Predictions of a model fitted to DFT (not simulated directly):

[ML-r2SCAN+rVV10 with HSE06 band edges] MgCdZn2Te4 [I-42m], Li on Mg's site (remark: further charges may be stable): transition level above valence band (0/-1) = 0.11 eV
[ML-r2SCAN+rVV10 with HSE06 band edges] Cd4Se9 [#43], nitrogen-on-selenium substitution (N_Se) (remark: further charges may be stable): transition level above valence band (0/-1) = 0.57 eV
[ML-HSE06] AlAgO2 [#15], fluorine-on-oxygen substitution (F_O) (remark: further charges may be stable): transition level above valence band (0/-1) = 2.78 eV
[ML-DD-RSH-CAM] BaB2S4 [#14], cesium-on-barium substitution (Cs_Ba) (remark: further charges may be stable): transition level above valence band (0/-1) = 0.64 eV
[ML-r2SCAN with HSE06 band edges] C16H13ClINO [#2], chlorine-on-hydrogen antisite (Cl_H) (remark: further charges may be stable): transition level above valence band (0/-1) = 3.30 eV
[ML-DD-RSH-CAM] Ge2Se9 [#2], fluorine-on-selenium substitution (F_Se) (remark: further charges may be stable): transition level above valence band (0/-1) = 1.28 eV
[ML-r2SCAN+rVV10 with HSE06 band edges] BeCs2SiTe4 [#121], cesium-on-beryllium antisite (Cs_Be) (remark: further charges may be stable): transition level above valence band (0/-1) = 0.57 eV
[ML-r2SCAN with HSE06 band edges] Ca4RaTe5 [#12], tellurium vacancy (V_Te) (remark: further charges may be stable): transition level above valence band (0/-1) = 2.53 eV
[ML-r2SCAN with HSE06 band edges] LiB(OH)4 [Pbca], substitutional manganese on the hydrogen site (remark: further charges may be stable): transition level above valence band (0/-1) = 6.03 eV
[ML-HSE06] In2ZnTe4 [#82], tellurium self-interstitial (Te_i) (remark: further charges may be stable): transition level above valence band (0/-1) = 1.55 eV
[ML-r2SCAN with HSE06 band edges] IrSnTe [#87], iridium vacancy (V_Ir) (remark: further charges may be stable): transition level above valence band (0/-1) = 0.47 eV
[ML-r2SCAN with HSE06 band edges] CaCN2 [Pnnm], Eu on Ca's site (remark: further charges may be stable): transition level above valence band (0/-1) = 4.36 eV
[ML-HSE06] C22H24Eu2O16 [P-1], interstitial O (remark: further charges may be stable): transition level above valence band (0/-1) = 2.18 eV
[ML-r2SCAN with HSE06 band edges] BiCuPdSe3 [P212121], Ni on Cu's site (remark: further charges may be stable): transition level above valence band (0/-1) = 0.87 eV
[ML-r2SCAN with HSE06 band edges] PtP2 [Pa-3], O on P's site (remark: further charges may be stable): transition level above valence band (0/-1) = 1.11 eV
[ML-r²SCAN] In2O3 [#206], magnesium-on-indium substitution (Mg_In) (remark: further charges may be stable): transition level above valence band (0/-1) = 0.90 eV
[ML-HSE06] RhSbP [#14], silicon-on-phosphorus substitution (Si_P) (remark: further charges may be stable): transition level above valence band (0/-1) = 0.00 eV
[ML-r2SCAN with HSE06 band edges] CaP3NOF18 [P1], Al on P's site (remark: further charges may be stable): transition level above valence band (0/-1) = 2.70 eV
[ML-HSE06] Mg3SrSiN4 [#88], aluminum-on-silicon substitution (Al_Si) (remark: further charges may be stable): transition level above valence band (0/-1) = 0.47 eV
[ML-r2SCAN with HSE06 band edges] Li2TlAlS4 [I-4], Li vacancy (remark: further charges may be stable): transition level above valence band (0/-1) = 0.89 eV
[ML-DD-RSH-CAM] BaGeB8O4 [I41/a], Ba on Ge's site (remark: further charges may be stable): transition level above valence band (0/-1) = 1.60 eV
[ML-r2SCAN with HSE06 band edges] Al2GaInO6 [#12], copper-on-gallium substitution (Cu_Ga) (remark: further charges may be stable): transition level above valence band (0/-1) = 2.80 eV
[ML-r2SCAN with HSE06 band edges] CuDy3GeSe7 [#173], aluminum-on-germanium substitution (Al_Ge) (remark: further charges may be stable; 4f levels left out): transition level above valence band (0/-1) = 0.12 eV
[ML-r2SCAN+rVV10 with HSE06 band edges] Zn3Sb2Se6 [#146], antimony vacancy (V_Sb) (remark: further charges may be stable): transition level above valence band (0/-1) = 0.57 eV